ThCuGeSbTe6 [Cmc21] | ML-r²SCAN+rVV10 (remark: without LO-TO splitting) | ω_max(Γ): 211 cm^-1